Estimates, from a fitted model

compound | ML-estimated band gap [eV]
Sr0.75Ba0.25Mn2Sb2: 0.44
K3Nb2AsS11: 2.06
PdTa2S4Se2: 0.76
In1.8Cu0.3Se2.7: 1.16
V2.7P0.3O5 (C2/c): 0.54
Eu2Si0.9Ge0.1O4: 2.55
NaYbGe2S6: 2.15
CdAg2SiS4: 2.72
Fe4Mn4SiO16: 1.62
In2Te0.18S2.82 (R-3c): 1.95
Rb2Si4Hg11S20: 2.40
In2ZnSrS5: 2.78
Al0.64Tl0.0052In0.1248Ga0.23N: 4.09
NaSi2P3: 1.98
Dy0.71Ca0.29MnO3: 1.45
Ca3Sc0.04Al0.96HO4: 5.80
Dy2O2TiN2: 1.82
K0.75Cs0.25LaGeS4: 3.42
CaO5S0.06Se1.94: 4.58
CsBrO2F2: 4.95
CeSeF: 2.07
Si0.04As0.96: 0.90
La2GdSiAgS7: 2.66
Cd7Mg2S9: 2.91